Estimated by a model fitted to DFT

Compound & Symmetry & System & Theory & Result \\
\hline
ferroelectric orthorhombic hafnium oxide & - & Mo_Hf–F_O complex & ML-DFT-HSE06 & binding energy (positive if they attract) (F_O(+1) + Mo_Hf(-4) → F_O–Mo_Hf(-3)) 1.15 eV \\
diamond (carbon) & - & N_i–Ge_C complex & ML-estimated DFT-HSE06 & binding energy (positive if they attract) (Ge_C(0) + N_i(+1) → Ge_C–N_i(+1)) 0.53 eV \\
Ge (germanium) & - & Pd_Ge–N_Ge complex & ML-DFT-HSE06 & binding energy (positive if they attract) (Fermi level at mid-gap) 1.43 eV \\
rhombohedral perovskite lanthanum aluminate & - & interstitial vanadium atom complexed with an oxygen vacancy & ML-estimated DFT-HSE06 & binding energy (positive if they attract) (v_O(+1) + vanadium_i(+1) → v_O–vanadium_i(+2)) 1 eV \\
4H-SiC & P63mc & Se on Si's site next to interstitial C & ML-estimated DFT-HSE06 & binding energy (positive if they attract) (Se_Si(+2) + C_i(+1) → Se_Si–C_i(+3)) -1.25 eV \\
β-Ga2O3 & C2/m & B on Ga's site next to Sc on Ga's site & ML-estimated DFT-HSE06 & binding energy (positive if they attract) (Fermi level at mid-gap) 0.18 eV \\
cubic boron arsenide & F-43m, No. 216 & Si_B–Mg_B complex & estimated DFT-HSE06 & binding energy (positive if they attract) (Mg_B(-1) + Si_B(+1) → Mg_B–Si_B(0)) 0.39 eV \\
alpha-alumina & R-3c, No. 167 & O_i–C_O complex & surrogate DFT-HSE06 & binding energy (positive if they attract) (between neutral defects) 3.3 eV \\
BN (boron nitride) & F-43m, No. 216 & V_N–La_B complex & ML-predicted DFT-HSE06 & binding energy (positive if they attract) (La_B(0) + v_N(0) → La_B–v_N(0)) 4.18 eV \\
m-zirconia & - & O_i–Ga_O complex & estimated DFT-HSE06 & binding energy (positive if they attract) (Ga_O(-2) + O_i(-2) → Ga_O–O_i(-4)) -0.15 eV \\
diamond cubic Si & Fd-3m & Sn on Si's site next to interstitial vanadium (V, which isn't a vacancy) & estimated DFT-HSE06 & binding energy (positive if they attract) (Sn_Si(0) + vanadium_i(+2) → Sn_Si–vanadium_i(+2)) 0.13 eV \\
ceria (CeO2) & - & Mg_Ce–Mg_Ce complex & surrogate DFT-HSE06 & binding energy (positive if they attract) (Mg_Ce(0) + Mg_Ce(0) → Mg_Ce–Mg_Ce(0)) 1.27 eV \\
hexagonal lanthanum oxide & P-3m1, No. 164 & P_O–N_O complex & ML-estimated DFT-HSE06 & binding energy (positive if they attract) (N_O(-1) + P_O(-1) → N_O–P_O(-2)) 0.01 eV \\
GaP (gallium phosphide) & - & Fe_i–V_Ga complex & ML-predicted DFT-HSE06 & binding energy (positive if they attract) (v_Ga(-2) + Fe_i(+1) → v_Ga–Fe_i(-1)) 1.99 eV \\
zinc-blende SiGe & F-43m & F on Ge's site next to interstitial Ni, an ordered alloy & ML-estimated DFT-HSE06 & binding energy (positive if they attract) (F_Ge(+1) + Ni_i(0) → F_Ge–Ni_i(+1)) 0.83 eV \\
AlN (aluminum nitride) & - & Ni_i–Ta_Al complex & surrogate DFT-HSE06 & binding energy (positive if they attract) (Fermi level at the valence band's top) -2.03 eV \\
alpha-quartz silica & P3221, No. 154 & Cu_i–Ba_Si complex & surrogate DFT-HSE06 & binding energy (positive if they attract) (Ba_Si(-2) + Cu_i(-1) → Ba_Si–Cu_i(-3)) -0.18 eV \\
tetragonal strontium titanate & - & Zn_Sr–Mg_Sr complex & estimated DFT-HSE06 & binding energy (positive if they attract) (between neutral defects) 0.06 eV \\
alpha-quartz GeO2 & P3121 & Sc on Ge's site next to interstitial Cu & ML-predicted DFT-HSE06 & binding energy (positive if they attract) (Fermi level at the host's own trapped hole's level) 0.19 eV \\
ordered Hf0.5Zr0.5O2 & Pc, No. 7 & Te_O–As_O complex, compositionally ordered alloy & estimated DFT-HSE06 & binding energy (positive if they attract) (As_O(+3) + Te_O(0) → As_O–Te_O(+3)) 1.46 eV \\
wurtzite GaN & P63mc & P on Ga's site next to interstitial H & estimated DFT-HSE06 & binding energy (positive if they attract) (Fermi level at the conduction band's bottom) 1.5 eV \\
zinc-blende CdTe & F-43m & Be on Cd's site next to interstitial F & ML-estimated DFT-HSE06 & binding energy (positive if they attract) (Be_Cd(0) + F_i(+1) → Be_Cd–F_i(+1)) 0.24 eV \\
InP (indium phosphide) & - & Cu_In–B_In complex & ML-predicted DFT-HSE06 & binding energy (positive if they attract) (B_In(0) + Cu_In(-1) → B_In–Cu_In(-1)) 0.06 eV \\
GaAs (gallium arsenide) & - & Mg_Ga–Cu_Ga complex & ML-predicted DFT-HSE06 & binding energy (positive if they attract) (Cu_Ga(0) + Mg_Ga(-1) → Cu_Ga–Mg_Ga(-1)) 0.07 eV \\
sphalerite (zinc sulfide) & - & Cu_i–C_S complex & ML-predicted DFT-HSE06 & binding energy (positive if they attract) (C_S(-2) + Cu_i(+1) → C_S–Cu_i(-1)) 1.86 eV \\
wurtzite ZnO & P63mc & interstitial Mn next to interstitial N & ML-predicted DFT-HSE06 & binding energy (positive if they attract) (Mn_i(+2) + N_i(+1) → Mn_i–N_i(+3)) 1.11 eV \\
rutile titanium dioxide & P42/mnm, No. 136 & La_Ti–Be_Ti complex & surrogate DFT-HSE06 & binding energy (positive if they attract) (Be_Ti(-2) + La_Ti(-1) → Be_Ti–La_Ti(-3)) 0.29 eV \\